Estimates for ideal, clean interfaces

When ZrGe(010) (Pnma) deposited on WB(112) (I41/amd) is calculated with ML-estimated r2SCAN+rVV10, the work of separation is 3.2 J/m².

When AgAlSe2(101) (I-42d) deposited on CdGeAs2(101) (I-42d) is calculated with ML-estimated r2SCAN+rVV10, the work of separation is 0.8 J/m².

When TaB2(10-11) (P6/mmm) deposited on LiZn(100) (Fd-3m) is calculated with ML-estimated r2SCAN+rVV10, the work of separation is 2.1 J/m².

We ran ML-estimated r2SCAN+rVV10 on CaAg(001) (Cmcm) deposited on MoO2(010) (P21/c) and found that its work of separation is 2 J/m².

When Zr2Ni(110) (I4/mcm) deposited on LaRh2(111) (Fd-3m) is calculated with ML-estimated r2SCAN+rVV10, the work of separation is 4 J/m².

When Pd2Ge(11-21) (P-62m) deposited on Ta5Si3(110) (I4/mcm) is calculated with ML-estimated r2SCAN+rVV10, the work of separation is 3.8 J/m².

When BaNb4O6(001) (P4/mmm) deposited on AgScO2(01-12) (R-3m) is calculated with ML-estimated r2SCAN+rVV10 (remark: this method failed a lab check: work of separation), the work of separation is 1 J/m².

When ScPtSb(110) (F-43m) deposited on Na2PtO2(010) (Immm) is calculated with ML-estimated r2SCAN+rVV10, the work of separation is 1.3 J/m².

We ran ML-estimated r2SCAN+rVV10 on HfMo2(110) (Fd-3m) deposited on CsF(110) (Fm-3m) (remark: this method failed a lab check: work of separation) and found that its work of separation is 0.9 J/m².

We ran ML-estimated r2SCAN+rVV10 on Ti2GaN(0001) (P63/mmc) deposited on AlSb(111)B (F-43m) (remark: this method failed a lab check: work of separation) and found that its work of separation is 3.4 J/m².

We ran ML-estimated r2SCAN+rVV10 on Nb(110) deposited on B-terminated aluminium diboride-structured TiB2(0001) (remark: this method has passed no lab check, and failed one on pairs that react) and found that its work of separation is 7 J/m².

We ran ML-estimated r2SCAN+rVV10 on Pnma Co2Si(001) on Pnnm PtGe2(010) and found that its work of separation is 2.8 J/m².

When P-6m2 WC(11-20) on Pnma LaCrO3(001) is calculated with ML-estimated r2SCAN+rVV10 (remark: this method failed a lab check: work of separation), the work of separation is 2.1 J/m².

We ran ML-estimated r2SCAN+rVV10 on MoC(11-20) (P-6m2) deposited on PbClF(001) (P4/nmm) (remark: this method failed a lab check: work of separation) and found that its work of separation is 0.7 J/m².

When SrSn(010) (Cmcm) deposited on Ti5Se4(110) (I4/m) is calculated with ML-estimated r2SCAN+rVV10, the work of separation is 0.8 J/m².

We ran ML-estimated r2SCAN+rVV10 on ZrGe2(010) (Cmcm) deposited on Ge2Sb2Te5(0001) (P-3m1) (remark: this method failed a lab check: work of separation) and found that its work of separation is 1.2 J/m².

We ran ML-estimated r2SCAN+rVV10 on Bi(0001) (R-3m) deposited on Hf5Al3N(0001) (P63/mcm) and found that its work of separation is 1.8 J/m².

We ran ML-estimated r2SCAN+rVV10 on Pt(111) deposited on anti-rutile-structured Ti2N(101) (remark: this method has passed no lab check, and failed one on pairs that react) and found that its work of separation is 4.6 J/m².

When ZrS3(001) (P21/m) deposited on SrIn2P2(0001) (P63/mmc) is calculated with ML-estimated r2SCAN+rVV10, the work of separation is 1.1 J/m².

We ran ML-estimated r2SCAN+rVV10 on ScB2(10-11) (P6/mmm) deposited on Sn(100) (I41/amd) and found that its work of separation is 1.8 J/m².

When Mo(110) deposited on B-terminated aluminium diboride-structured MgB2(0001) is calculated with ML-estimated r2SCAN+rVV10 (remark: this method has passed no lab check, and failed one on pairs that react), the work of separation is 6.2 J/m².

We ran ML-estimated r2SCAN+rVV10 on Fm-3m PtIn2(110) on Cc Cu2SiS3(010) (remark: this method failed a lab check: work of separation) and found that its work of separation is 0.9 J/m².

When Pd20Te7(01-12) (R-3) deposited on Pd3Te2(010) (Cmcm) is calculated with ML-estimated r2SCAN+rVV10, the work of separation is 1.9 J/m².

We ran ML-estimated r2SCAN+rVV10 on Ti3Al(20-21) (P63/mmc) deposited on VB2(10-12) (P6/mmm) and found that its work of separation is 4.8 J/m².

We ran ML-estimated r2SCAN+rVV10 on PdCoO2(01-15) (R-3m) deposited on BaAgSb(0001) (P63/mmc) (remark: this method failed a lab check: work of separation) and found that its work of separation is 1.4 J/m².

When PrPt2(110) (Fd-3m) deposited on Zr3Te(110) (I-4) is calculated with ML-estimated r2SCAN+rVV10, the work of separation is 4.2 J/m².

We ran ML-estimated r2SCAN+rVV10 on ZrGe(010) (Pnma) deposited on W2C(010) (Pbcn) and found that its work of separation is 4.2 J/m².

When ScPd3(111) (Pm-3m) deposited on Co2FeGa(100) (Fm-3m) is calculated with ML-estimated r2SCAN+rVV10, the work of separation is 3.5 J/m².

When NbB2(0001) (P6/mmm) deposited on ScCl3(0001) (R-3) is calculated with ML-estimated r2SCAN+rVV10 (remark: this method failed a lab check: work of separation), the work of separation is 0.5 J/m².

We ran ML-estimated r2SCAN+rVV10 on SiTe2(10-10) (P-3m1) deposited on Nd2O3(0001) (P-3m1) (remark: this method failed a lab check: work of separation) and found that its work of separation is 0.5 J/m².

When P-6m2 MoC(10-10) on P43212 Cu2S(101) is calculated with ML-estimated r2SCAN+rVV10 (remark: this method failed a lab check: work of separation), the work of separation is 2.1 J/m².

When Al(001) deposited on CuAl2-structured Ta2Si(101) is calculated with ML-estimated r2SCAN+rVV10 (remark: this method has passed no lab check, and failed one on pairs that react), the work of separation is 3.2 J/m².